Compound; Symmetry; Theory; Result
FeIrNiAu; P4mm; ML-DFT-r2SCAN; Poisson ratio 0.334
Sr₂In₂Fe₂Cl₉F₃; P2/m; ML-r²SCAN + spin-orbit coupling; r2SCAN gap with the coupling 1.54 eV
Ta₈AlGe₂; C2/m; ML-DFT-r2SCAN; resistivity times mean free path along worst axis 27.4 ×10⁻¹⁶ Ω m²
LiCl; P4/nmm; ML-r²SCAN+rVV10; volume 17.7 Å³/atom
CrNi₆Ga; P4/mmm; ML-DFT-r2SCAN; elastic constant (C33) 271 GPa
CsBiTe₂; C2/c; ML-r²SCAN+rVV10; elastic constant (C13) 11 GPa
Hf₁₁Ga₂Ni₆Pt₅; Cmmm; ML-DFT-r2SCAN; reflectance (650 nm) 51.6 %
VAlO₄; P2/c; ML-r²SCAN+U; elastic constant (C66) 103.8 GPa